Provenance: each value below was estimated by a machine-learned model emulating the named method, and none was calculated or measured. Some random noise has been added.

The work of separation (relaxed, with the impurity staying on whichever surface gives the lower energy) obtained with estimated r²SCAN for the Mo(110)/rock salt-type CaO(110) interface with S at 0.78 monolayer coverage (remark: not checked against measurements) is 0.76 J/m².
In estimated r²SCAN, the interfacial work of separation associated with Au(111) on zircon-type YVO4(100) with 4.5e14 Cl atoms per square centimetre between them (remark: not checked against measurements) is 0.1 J/m².
Turning to Fe on B's site next to W on B's site in h-BN (P63/mmc), the estimated HSE binding energy (positive if they attract) (between neutral defects) amounts to 2.0 eV.
Property: association energy (positive means attraction) for neutral pair from neutral constituents; system: a defect pair of Zr at the Be position and Cd at the Be position (Zr<sub>Be</sub>–Cd<sub>Be</sub>) in wurtzite BeO; estimated HSE value: 0.8 eV.
Q: What is the estimated HSE binding energy (positive if they attract) (between neutral defects) for a substitutional B impurity at the Zn site adjacent to a substitutional Sb impurity at the Zn site in zinc-blende ZnS (F4̄3m)? A: 1.1 eV.
For selenium incorporated on the oxygen sublattice complexed with a zinc interstitial (Se_O–Zn_i) in cubic yttria, the binding energy of the complex (neutral pair from neutral constituents, isolated defects minus complex) at the estimated HSE level of theory is 0.3 eV.
For reference, the estimated r²SCAN film-substrate work of separation (including relaxation, with the impurity remaining on the surface where it is more stable) for an interface holding N at a dose of 7.0e14 cm^-2 between Ir(111) and wurtzite-type ZnO(10-10) (remark: not checked against measurements) is about 0.4 J/m².
The estimated HSE number for the total association energy (energy released when the vacancy and all dopants come together, all species neutral) of a single Ge3TeV defect in Si is about 4.4 eV.
The predicted E_bind (neutral defects, isolated defects minus complex) for the vacancy–Ca complex (V_N–Ca_B) in c-boron nitride, using estimated HSE, is 7.7 eV.
Note on an interface between Lu and SiGe(110) containing an interstitial Zr atom (remark: an idealized interface): dopant segregation energy with estimated r²SCAN is about -1.9 eV.
The pairing energy (positive if bound) for neutral pair from neutral constituents for the (v_Al–P_N) defect complex in wurtzite AlN, according to estimated HSE, is 5.1 eV.
In the estimated HSE description of a vacancy of Zn next to interstitial Co in wurtzite ZnO (P63mc), the binding energy (neutral pair from neutral constituents, energy released on pairing) is 5.77 eV.
Our estimated HSE estimate of the binding energy of the added interstitial for interstitial Mn added to a monovacancy with three Bi substituted in its first shell in α-Ge (remark: all defects neutral) is 1.41 eV.
Modelling the phosphorus-bromine pair (P(C)–Br(C)) in diamond (carbon) with estimated HSE, one finds that the E_bind (neutral pair from neutral constituents, energy released on pairing) is 0.8 eV.
Entry for a pair made of a Ca substitutional on Ti and a Cu substitutional on Ti in tetragonal SrTiO3 (I4/mcm, No. 140): estimated HSE binding energy (positive if they attract) (between neutral defects) = about -0.11 eV.
